ML-r2SCAN meta-GGA predicts that Th2TiPd3As4 (P-4m2, no. 115) has an atomic volume of 19.7 A^3/atom.